Surrogate-model predictions

monoclinic HfO2, Al_Hf-B_Hf complex by ML-predicted HSE06 => binding energy with the Fermi level at the host's own trapped hole's level 1.36 eV